Machine-learning estimates, not calculations

Calculations on interstitial C next to interstitial Na in α-Al2O3 in R-3c with estimated HSE06 yield a binding energy with the Fermi level at the valence band's top of -1.16 eV. With ML-HSE06, we obtain for a nearest-neighbor pair of Li replacing a Hf atom and an Al atom occupying a Hf site in HfZrO4 in Pc (an ordered alloy) a defect-pair binding energy for Al_Hf(-1) + Li_Hf(0) → Al_Hf–Li_Hf(-1) of 1.14 eV. Calculations on a nearest-neighbor pair of Na in place of one Si atom and Br at an O site in zircon (ZrSiO4) with ML-estimated HSE06 (remark: shallow levels aren't counted) yield a ε(-1/-2) referenced to the valence band edge of 2.39 eV. With ML-predicted HSE06, we obtain for a C_Sn substitution beside an aluminum atom occupying a tin site in rutile SnO2 (remark: shallow levels aren't counted) a ε(+1/0) − E_V of 0.67 eV.